RaWO4 (radium tungsten oxide) in Cmmm
functional: ML-r2SCAN
m_h*: 2.18 mₑ